Surrogate-model predictions for possibly hypothetical materials (not calculations):

* WRh3 on H-terminated diamond(111): ML-r²SCAN interfacial energy γ 1.40 J m-2
* film of Cu₂Sb on Si(001), with interfacial As: ML-r²SCAN interfacial energy γ 0.59 J m-2
* film of YS on ZnO(101̄0): ML-r²SCAN interfacial energy γ -2.50 J m-2
* TiPdGe on InAs(110): ML-r²SCAN interfacial energy γ 0.71 J m-2
* film of Zn on GaN(0001̄): ML-r²SCAN interfacial energy γ 1.15 J m-2
* film of MoIr on CdS(0001): ML-r²SCAN interfacial energy γ 1.22 J m-2
* film of MoP on CdZnTe₂(110): ML-r²SCAN interfacial energy γ 1.40 J m-2
* film of ErSb on Si(111), with interfacial Ga: ML-r²SCAN interfacial energy γ 0.66 J m-2
* NbN on AlSb(001): ML-r²SCAN interfacial energy γ -0.04 J m-2
* film of Sc on β-Ga₂O₃(001): ML-r²SCAN interfacial energy γ -6.56 J m-2
* film of TiRe on Si(110), with interfacial Sc: ML-r²SCAN interfacial energy γ -0.10 J m-2
* film of RhTe on GaN(0001̄): ML-r²SCAN interfacial energy γ 1.47 J m-2
* HfAl3 on Cd2SeTe(001): ML-r²SCAN interfacial energy γ 0.74 J m-2
* film of Mo₂C on InP(110): ML-r²SCAN interfacial energy γ 1.45 J m-2
* film of EuSi₂ on AlGaN₂(0001̄): ML-r²SCAN interfacial energy γ 0.76 J m-2
* Gd3Si5 on GaAs(110): ML-r²SCAN interfacial energy γ -0.19 J m-2